At the ML-r2SCAN with HSE06 band edges level, a LaPd5/InGaAs2(110) Schottky junction (remark: this method failed a lab check) shows an electron injection barrier of 0.0 eV. According to ML-r²SCAN, largely disordered Mo on an a-HfSiO4 substrate, with 7 O/nm² at the interface (remark: a learned potential made the glass; this method failed a lab check) has an effective work function (EWF) of 4.7 eV. At the ML-r²SCAN level, Al2La4N5O5W2 (P-1, No. 2) shows a hole effective mass m_p* of 1.6 mₑ. At the ML-HSE level, melt-quenched amorphous SiSrAlON (22.4 at.% Si, 11.8 at.% Sr, 6.5 at.% Al, 45 at.% O and 14.2 at.% N) (remark: a learned potential made the glass) shows a predicted electronic band gap taking tail states into account of 4.3 eV.